Properties predicted by machine learning for known or invented materials (not first-principles results).

Calculations on orthorhombic Ge8Pt4Au15 (C222) with ML-DFT (r2SCAN) yield a ρλ product along the best axis of 17.4 ×10⁻¹⁶ Ω m².
Calculations on trigonal KYHf2GeTe3 (P-3m1) with ML-r²SCAN+rVV10 yield a ρλ product along the best axis of 24.2 ×10⁻¹⁶ Ω m².
Calculations on rhombohedral AsSe2 (R-3m) with ML-r²SCAN+rVV10 yield a ρλ product along the best axis of 15.3 ×10⁻¹⁶ Ω m².
With ML-DFT (r2SCAN), we obtain for Mg8Pd2Pt (Immm) a ρλ product along the best axis of 11.2 ×10⁻¹⁶ Ω m².